Estimates for ideal, clean interfaces

Formula & Method & Remark & Result \\
\hline
PdTe(10-10) on top of Ba2SnO4(001) & estimated r²SCAN+rVV10 & this method failed a lab check: work of separation & separation work 0.5 J/m² \\
LaLuO3(100) on top of BiInO3(010) & estimated r²SCAN+rVV10 & - & separation work 2.3 J/m² \\
TiRe(100) on top of Zr5Te4(100) & estimated r²SCAN+rVV10 & - & separation work 3 J/m² \\
CdTe(110) on top of LaTaO4(001) & estimated r²SCAN+rVV10 & - & separation work 0.4 J/m² \\
LuIr2(111) on top of LaRh2(111) & estimated r²SCAN+rVV10 & - & separation work 4.1 J/m² \\
ZrS(001) on top of Ta3Al2C(100) & estimated r²SCAN+rVV10 & - & separation work 1.9 J/m² \\
MoP(10-11) on top of Si(110) & estimated r²SCAN+rVV10 & this method failed a lab check: work of separation & separation work 3 J/m² \\
calcium hexaboride-structured LaB6(111)/Be(0001) interface & estimated r²SCAN+rVV10 & this method has passed no lab check, and failed one on pairs that react & ideal work of separation (W_sep) 2.2 J/m² \\